Formula, Symmetry, Theory, Result
Al2 Fe1 Rh1, #43, "ML-r2SCAN, quasi-harmonic to first order", r2SCAN-calculated average linear thermal expansivity at T = 300 K 10 ppm/°C
N1 Sc2, #164, ML-r2SCAN meta-GGA, direction-averaged coefficient of linear thermal expansion (CLTE) at 300 K 8 ppm/°C
CaNiN, P4/mmm, ML-r2SCAN meta-GGA, direction-averaged coefficient of linear thermal expansion (CLTE) at 300 K 9 ppm/°C
Fe5 Nb2 Zr1, #160, "ML-r2SCAN, quasi-harmonic to first order", r2SCAN-calculated average linear thermal expansivity at T = 300 K 8 ppm/°C
Cu1 Ga1 Sn1, #12, "ML-r2SCAN, quasi-harmonic to first order", r2SCAN-calculated average linear thermal expansivity at T = 300 K 19 ppm/°C
Al1 N1 O1 Zn1, #29, "ML-r2SCAN, quasi-harmonic to first order", r2SCAN-calculated average linear thermal expansivity at T = 300 K 5 ppm/°C
Si1 Ti1, #62, "ML-r2SCAN, quasi-harmonic to first order", r2SCAN-calculated average linear thermal expansivity at T = 300 K 8 ppm/°C
La2Ga2Sn3, C2/m, "ML-r2SCAN, quasi-harmonic to first order", r2SCAN-calculated average linear thermal expansivity at T = 300 K 14 ppm/°C
As1 S1, #160, ML-r2SCAN+rVV10, direction-averaged coefficient of linear thermal expansion (CLTE) at 300 K 17 ppm/°C
C1 Os2 Ti4, #227, "ML-r2SCAN, quasi-harmonic to first order", r2SCAN-calculated average linear thermal expansivity at T = 300 K 6 ppm/°C
Zn6In3Ag3Te4S8, I-42m, ML-r2SCAN+rVV10, direction-averaged coefficient of linear thermal expansion (CLTE) at 300 K 6 ppm/°C
α-BeSO4, -, "ML-r2SCAN+rVV10, quasi-harmonic to first order", r2SCAN-calculated average linear thermal expansivity at T = 300 K 12 ppm/°C
La2 O3 Y1, #164, "ML-r2SCAN, quasi-harmonic to first order", r2SCAN-calculated average linear thermal expansivity at T = 300 K 10 ppm/°C
Fe2 Mn1 S4, #47, "ML-r2SCAN, quasi-harmonic to first order", r2SCAN-calculated average linear thermal expansivity at T = 300 K 10 ppm/°C
La1 O1 Zn1, #187, "ML-r2SCAN, quasi-harmonic to first order", r2SCAN-calculated average linear thermal expansivity at T = 300 K 13 ppm/°C
Al1 C5 Co3 Hf4, #143, "ML-r2SCAN, quasi-harmonic to first order", r2SCAN-calculated average linear thermal expansivity at T = 300 K 7 ppm/°C
Cu2 O4 Y1, #88, ML-r2SCAN meta-GGA, direction-averaged coefficient of linear thermal expansion (CLTE) at 300 K 7 ppm/°C
ordered Mg0.5Zn0.5Cu, #225, "ML-r2SCAN, quasi-harmonic to first order", r2SCAN-calculated average linear thermal expansivity at T = 300 K 21 ppm/°C
Ga1 Pd12 Sc3, #123, ML-r2SCAN meta-GGA, direction-averaged coefficient of linear thermal expansion (CLTE) at 300 K 12 ppm/°C
Au1 Mg2 Sc1, #225, "ML-r2SCAN, quasi-harmonic to first order", r2SCAN-calculated average linear thermal expansivity at T = 300 K 16 ppm/°C
Cr2 Ga1 Ir1, #194, "ML-r2SCAN, quasi-harmonic to first order", r2SCAN-calculated average linear thermal expansivity at T = 300 K 11 ppm/°C
Fe1 Ga3 Zn2, #166, "ML-r2SCAN, quasi-harmonic to first order", r2SCAN-calculated average linear thermal expansivity at T = 300 K 18 ppm/°C
Ca2 Ge1 O4, #62, "ML-r2SCAN, quasi-harmonic to first order", r2SCAN-calculated average linear thermal expansivity at T = 300 K 9 ppm/°C
Co1 Ga3 In2 O12 Sc2, #144, "ML-r2SCAN, quasi-harmonic to first order", r2SCAN-calculated average linear thermal expansivity at T = 300 K 6 ppm/°C